Estimates, from a fitted model

Columns: ML-estimated band-gap energy [eV]; ML-estimated thermal conductivity [W/(m K)]; ML-estimated compression modulus [GPa]; ML-estimated formation enthalpy [eV/atom]
HoNaGeS$_{4}$, 3.03 1.52 37.0 -1.39
Cd$_{0.26}$Ca$_{0.74}$O, 4.29 7.1 121 -2.80
YNbZn2O6, 3.68 2.49 153 -2.76
Ba$_{0.8}$Sn$_{0.2}$S, 2.56 0.88 44.3 -1.98
MgGa2As1.8V0.2O7, 3.38 2.31 64 -2.06
SbO0.7565S0.1335N, 2.27 3.29 33.1 -0.37
Br$_{15}$Hg$_{6}$I$_{6}$In$_{5}$, 2.82 0.359 12.7 -0.71
AgKSiSe$_{3}$, 2.38 0.461 23.6 -0.77
WO$_{2.62}$F$_{0.38}$, 3.39 5.5 120 -2.27
Cd$_{0.8}$Mn$_{0.2}$Br$_{2}$, 4.02 0.89 22.6 -1.10
In$_{1.7}$Cu$_{0.3}$Te$_{2.3}$, 0.85 1.52 30.1 -0.38
Ag2SrSnS4 (I-42m), 1.59 0.65 41.4 -0.86
Fe$_{2}$Ga$_{2}$Li$_{2}$BaSe$_{8}$, 1.28 1.20 36.5 -1.01
Sm$_{3}$AlS$_{3}$O$_{3}$, 2.91 2.28 110 -3.04
ZnPbGeSe4 (Ama2), 1.68 0.68 31.4 -0.52
GaYSe$_{3}$, 2.02 1.30 43.9 -1.45